Machine-learning estimates for real and hypothetical materials

crystal; theory; remark; interfacial cleavage energy [J/m^2]
Co(0001) on Li2SiO3(100) (lithium metasilicate structure); ML-r2SCAN+rVV10; this method failed a lab check; 0.56
NiAl(110)/MoN(101̄0) (δ-MoN type) interface; ML-r2SCAN+rVV10; this method failed a lab check; 2.35
Sr(111) on WO2(111) (tugarinovite structure); ML-r2SCAN+rVV10; this method failed a lab check; 2.06
TiN(001) on LaOBr(001) (matlockite structure); ML-r2SCAN+rVV10; this method failed a lab check; 0.32
Ni(001) on C-ended W2C(110) (ζ-Fe2N structure); ML-r2SCAN+rVV10; this method failed a lab check; 3.90
V(110)/B-terminated TiB₂(0001) (aluminium diboride type) interface; ML-r2SCAN+rVV10; this method failed a lab check; 6.59
Rh(111)/W₂C(111) (ζ-Fe2N type) interface; ML-r2SCAN+rVV10; this method failed a lab check; 4.43
Al(001)/ZnO(101̄0) (wurtzite type) interface; ML-r2SCAN+rVV10; this method failed a lab check; 1.74
V(110)/HfSiO₄(101) (zircon type) interface; ML-r2SCAN+rVV10; this method failed a lab check; 2.07
CuPd(110) on Al2O3(01−12) (corundum structure); ML-r2SCAN+rVV10; this method failed a lab check; 1.36
Os(0001)/BaO(001) (rock salt type) interface; ML-r2SCAN+rVV10; this method failed a lab check; 0.98
Cu(001)/Ga₂O₃(011̄2) (corundum structure) interface; ML-r2SCAN+rVV10; this method failed a lab check; 1.52